Estimates for ideal, clean interfaces

According to estimated r2SCAN+rVV10, a Pm-3m TiRe(100)/Pbcn Mo2C(010) stack has a work of separation of 5.59 J/m².
At the estimated r2SCAN+rVV10 level, a P4/mbm Ta3B2(100)/Immm Ti3B4(001) stack shows a work of separation of 4.46 J/m².
According to estimated r2SCAN+rVV10, a Fm-3m Au(111)/P63/m LaBr3(10-10) stack (remark: this method failed a lab check: work of separation) has a work of separation of 0.39 J/m².
At the estimated r2SCAN+rVV10 level, a Pnma NiSi(111)/Im-3m Fe(100) stack shows a work of separation of 4.53 J/m².
According to estimated r2SCAN+rVV10, an I-42m Cu2CdSiTe4(001)/Cmcm BaZnOS(010) stack has a work of separation of 0.52 J/m².
According to estimated r2SCAN+rVV10, a P-3m1 SrMg2As2(0001)/R-3m Sr2NI(11-20) stack has a work of separation of 0.86 J/m².
According to estimated r2SCAN+rVV10, P21/m TiS3(10-1) on P4/nmm LaCuOSe(101) has a work of separation of 0.8 J/m².
According to estimated r2SCAN+rVV10, P63/mmc MoS2(0001) on Fm-3m RbH(100) has a work of separation of 0.31 J/m².
According to estimated r2SCAN+rVV10, an I4/mcm CuAl2(110)/P42/mnm MoO2(100) stack has a work of separation of 2.37 J/m².
According to estimated r2SCAN+rVV10, an I-42d CaGeN2(001)/P4/nmm SmSF(001) stack has a work of separation of 1.44 J/m².
According to estimated r2SCAN+rVV10, a Pnma YAlO3(100)/Ia-3 Y2O3(110) stack has a work of separation of 1.95 J/m².
At the estimated r2SCAN+rVV10 level, Fm-3m LaSb(100) on Pm-3m Sr3BiN(100) (remark: this method failed a lab check: work of separation) shows a work of separation of 0.99 J/m².
According to estimated r2SCAN+rVV10, a P-6m2 MoP(10-11)/I41/amd Sn(110) stack has a work of separation of 2.66 J/m².
According to estimated r2SCAN+rVV10, an I4/mcm Fe2B(211)/Cmce CoGe2(110) stack has a work of separation of 3.41 J/m².
At the estimated r2SCAN+rVV10 level, a F-43m BeTe(110)/P21/m In6S7(100) stack shows a work of separation of 0.73 J/m².
At the estimated r2SCAN+rVV10 level, a P63/mmc Tc(0001)/I41/amd YSi2(001) stack shows a work of separation of 3.91 J/m².
At the estimated r2SCAN+rVV10 level, a Pm-3m MgAg(111)/P63/mmc Ru(0001) stack shows a work of separation of 2.94 J/m².
According to estimated r2SCAN+rVV10, a Fm-3m SrF2(111)/P4/mbm KAlF4(001) stack has a work of separation of 0.19 J/m².
According to estimated r2SCAN+rVV10, a Pm-3n Nb3Sn(100)/I4/mcm Co2B(211) stack has a work of separation of 3.9 J/m².
According to estimated r2SCAN+rVV10, Fm-3m Co2FeAl(110) on F-43m Li2AgSb(110) (remark: this method failed a lab check: work of separation) has a work of separation of 2.07 J/m².
According to estimated r2SCAN+rVV10, a P63/mmc Hf(10-10)/P63/mmc AlTi4N3(0001) stack has a work of separation of 4.06 J/m².
According to estimated r2SCAN+rVV10, a F-43m ZnSe(100)/Fm-3m K2Te(110) stack has a work of separation of 0.71 J/m².
At the estimated r2SCAN+rVV10 level, an I41md TaAs(103)/C2/c GdNbO4(010) stack (remark: this method failed a lab check: work of separation) shows a work of separation of 0.83 J/m².
According to estimated r2SCAN+rVV10, an Amm2 BaTiO3(100)/Fd-3m Si(110) stack has a work of separation of 1.68 J/m².
According to estimated r2SCAN+rVV10, Cmcm ZrSi2(010) on Fm-3m BaS(100) (remark: this method failed a lab check: work of separation) has a work of separation of 1.07 J/m².
At the estimated r2SCAN+rVV10 level, C2/m Ga2O3(100) on Fm-3m KBr(110) shows a work of separation of 0.34 J/m².
According to estimated r2SCAN+rVV10, Pm-3m ErMg(100) on I4/mcm Hf2Si(211) has a work of separation of 2.66 J/m².
According to estimated r2SCAN+rVV10, a P6/mmm SrPd5(10-10)/P6/mmm ScB2(11-20) stack has a work of separation of 4.65 J/m².
At the estimated r2SCAN+rVV10 level, a P6/mmm FeSn(0001)/P6/mmm ZrB2(10-11) stack shows a work of separation of 3.91 J/m².
According to estimated r2SCAN+rVV10, a Fm-3m Pb(111)/Cmc21 WP2(010) stack has a work of separation of 1.09 J/m².
According to estimated r2SCAN+rVV10, Pd(001) in contact with Ta-terminated 211 MAX-type Ta2AlC(0001) (remark: this method has passed no lab check, and failed one on pairs that react) has a work of separation of 5.73 J/m².
According to estimated r2SCAN+rVV10, P63/mmc MnTe(10-12) on Pnma PbBr2(001) has a work of separation of 0.43 J/m².